Estimated by a model fitted to DFT

P4/nmm ZrS(001) on Pm-3m LuMg(110) by ML-r²SCAN+rVV10 -> work of separation 1.58 J/m²
orthorhombic ZnSb(100) on hexagonal MgTe(11-20) by ML-r²SCAN+rVV10 -> work of separation 0.43 J/m²
hexagonal V₂AlC(0001) on B2 TbMg(110) by ML-r²SCAN+rVV10 -> work of separation 2.99 J/m²
A15 Nb₃Au(111) on hexagonal Pd₂Si(0001) by ML-r²SCAN+rVV10 -> work of separation 3.76 J/m²
cubic CuI(110) on rhombohedral CaCN₂(01-12) by ML-r²SCAN+rVV10 -> work of separation 0.33 J/m²
cubic TiRu(100) on tetragonal La₂O₂Te(103) by ML-r²SCAN+rVV10 (remark: this method failed a lab check: work of separation) -> work of separation 1.94 J/m²
tetragonal CuGaS₂(110) on cubic InP(110) by ML-r²SCAN+rVV10 -> work of separation 0.54 J/m²
wurtzite-derived Zn₂PN₃(100) on hexagonal CuAlO₂(11-20) by ML-r²SCAN+rVV10 -> work of separation 1.73 J/m²